In place of calculations or measurements, all entries below give a machine-learned model's estimate of what the named method would yield. Some random noise has been added.

The value we adopt for the estimated HSE06 binding energy (separated minus paired, all defects neutral) of interstitial Ag next to Ag at a site normally held by Al in θ-Al2O3 is 5.24 eV.
In the estimated HSE06 description of θ-Al2O3 containing substitutional Ag on the Al site and one Ni atom in place of a host Al atom as nearest neighbours, the pairing energy (isolated neutral defects minus neutral pair, positive if bound) is 0.4 eV.
The neutral-pair binding energy (positive when the pair is more stable than its separate neutral parts) that estimated HSE06 assigns to one N atom in place of a host Te atom adjacent to substitutional Bi on the Te site in CdTe is about 0.2 eV.
Q: What is the estimated HSE06 neutral-pair binding energy for AlN with the Fe interstitial sitting right next to substitutional O on the N site? A: about 0.5 eV.
The entry for the S_F substitutional defect with Bi occupying one F site as its nearest neighbour in fluorite CaF2 records the estimated HSE06 neutral-pair binding energy as 2.20 eV.
The estimated HSE06 functional places the binding energy (drop in energy from two distant neutral defects to one neutral pair) for the first-neighbour pair formed by the Cu_i defect and substitutional La on the In site in bixbyite In2O3 at 0.3 eV.
The estimated HSE06 number for the pair binding energy of a pair of adjacent defects in zinc-blende InP comprising one Pt atom in an interstitial position and Sb on the In sublattice (remark: all defects neutral) is 1.04 eV.
